Values estimated by a neural network.

tetragonal LaPdSn3 (I4mm, #107) by ML-r2SCAN => intraband plasma frequency 4.0 eV
monoclinic B4Cr3Nb2 (P21/c, #14) by ML-r2SCAN => intraband plasma frequency 2.9 eV
trigonal Ba17La7O48Rh7Ru (P-3m1, #164) by ML-r2SCAN => intraband plasma frequency 0.5 eV
tetragonal C3Ce4CrHfN3 (I-4, #82) by ML-r2SCAN => intraband plasma frequency 1.2 eV
monoclinic MgRhZr5 (C2/c, #15) by ML-r2SCAN => intraband plasma frequency 2.2 eV
trigonal Al4Au4BaCa4Mg2Rh (P31m, #157) by ML-r2SCAN => intraband plasma frequency 3.7 eV
Sr3Mg3Cu8Ni4P12 (P-43m) by ML-r2SCAN, from the Fermi surface => average plasma frequency 3.4 eV
monoclinic GeYZn11 (C2/m, #12) by ML-r2SCAN => intraband plasma frequency 5.4 eV